Neural-network predictions

Calculations on SrGa2PbO6 (C2/c) with ML-DFT (r2SCAN) yield a mean vibrational frequency of 332 cm^-1. Calculations on BaAs2S4 (Pmmn) with ML-DFT (r2SCAN) yield a mean vibrational frequency of 177 cm^-1. Calculations on Rb3I2Br (P-3m1) with ML-r2SCAN+rVV10 yield a mean vibrational frequency of 68 cm^-1. Calculations on ZrHfGe (I4/mmm) with ML-DFT (r2SCAN) yield a mean vibrational frequency of 156 cm^-1. With ML-DFT (r2SCAN), we obtain for Pr3Sn4Si6 (Pbcn) a mean vibrational frequency of 170 cm^-1. Calculations on Si2Se3 (P-31m) with ML-r2SCAN+rVV10 yield a mean vibrational frequency of 212 cm^-1. With ML-r2SCAN+rVV10, we obtain for Ga8TeSe7S4 (Cc) a mean vibrational frequency of 180 cm^-1. Calculations on Hg2SnSiP4 (I-4) with ML-DFT (r2SCAN) yield a mean vibrational frequency of 221 cm^-1. Calculations on BeSi2B2 (P63mc) with ML-DFT (r2SCAN) yield a mean vibrational frequency of 513 cm^-1. With ML-r2SCAN+U, we obtain for Be4B6O13 (I-43m) a mean vibrational frequency of 699 cm^-1. With ML-DFT (r2SCAN), we obtain for ScZnSi (P-62m) a mean vibrational frequency of 210 cm^-1. Calculations on CsLi2F3 (Pbcn) with ML-r2SCAN+rVV10 yield a mean vibrational frequency of 276 cm^-1. Calculations on Cd2SiTe4 (I-4) with ML-DFT (r2SCAN) yield a mean vibrational frequency of 130 cm^-1. With ML-DFT (r2SCAN), we obtain for AgLuSeS (R3m) a mean vibrational frequency of 136 cm^-1. Calculations on SrLaMgRuN6 (Pc) with ML-DFT (r2SCAN) yield a mean vibrational frequency of 371 cm^-1. Calculations on Ag2PmAlS4 (I-4) with ML-DFT (r2SCAN) yield a mean vibrational frequency of 188 cm^-1. Calculations on NaCa3NbO6 (R-3c) with ML-DFT (r2SCAN) yield a mean vibrational frequency of 311 cm^-1. With ML-DFT (r2SCAN), we obtain for Cr6Ni6N (Fd-3m) a mean vibrational frequency of 239 cm^-1. Calculations on CsFeO2 (C2/c) with ML-DFT (r2SCAN) yield a mean vibrational frequency of 274 cm^-1. Calculations on Pb8Cr7OsO32 (P1) with ML-DFT (r2SCAN) yield a mean vibrational frequency of 346 cm^-1. Calculations on Ga3Ag3TeSe2S3 (Cc) with ML-DFT (r2SCAN) yield a mean vibrational frequency of 159 cm^-1. Calculations on SrLaAgSe3 (P21/m) with ML-r2SCAN+rVV10 yield a mean vibrational frequency of 115 cm^-1. Calculations on CaMn6Sn2Sb6 (I4/mmm) with ML-r2SCAN+rVV10 yield a mean vibrational frequency of 124 cm^-1. With ML-r2SCAN+U, we obtain for Mg2InCr3O8 (R-3m) a mean vibrational frequency of 400 cm^-1. Calculations on K2MoF5 (Pnma) with ML-r2SCAN+U yield a mean vibrational frequency of 223 cm^-1. Calculations on TiCuSi (P-62m) with ML-DFT (r2SCAN) yield a mean vibrational frequency of 243 cm^-1. With ML-DFT (r2SCAN), we obtain for Te3Bi (Fm-3m) a mean vibrational frequency of 72 cm^-1. With ML-DFT (r2SCAN), we obtain for Ba3Pd2S6 (C2/c) a mean vibrational frequency of 174 cm^-1. Calculations on CaAgScSe3 (P21/m) with ML-DFT (r2SCAN) yield a mean vibrational frequency of 138 cm^-1. Calculations on Ca3TeO6 (calcium orthotellurate) (R3) with ML-DFT (r2SCAN) yield a mean vibrational frequency of 351 cm^-1. Calculations on CdAl2I8 (C2/m) with ML-r2SCAN+rVV10 yield a mean vibrational frequency of 113 cm^-1. Calculations on BaAsSe3 (P-4m2) with ML-r2SCAN+rVV10 yield a mean vibrational frequency of 127 cm^-1.